Estimates for ideal, clean interfaces

Re(0001)/Mo₂C(101) was studied in ML-estimated r2SCAN+rVV10 (remark: this method has passed no lab check, and failed one on pairs that react), where its ideal work of separation (W_sep) equals 4.54 J m-2. Within ML-estimated r2SCAN+rVV10, P-3m1 NiTe2(0001) on P4mm BaTiO3(100) (remark: this method failed a lab check: work of separation) is found to have a separation work of 0.46 J m-2. Within ML-estimated r2SCAN+rVV10, I-4 Zr3Te(100) on R-3m Ba2NF(10-14) (remark: this method failed a lab check: work of separation) is found to have a separation work of 1.59 J m-2. orthorhombic V₂B₃(010) deposited on hexagonal Ti₂AlN(0001) was studied in ML-estimated r2SCAN+rVV10, where its separation work equals 4.67 J m-2.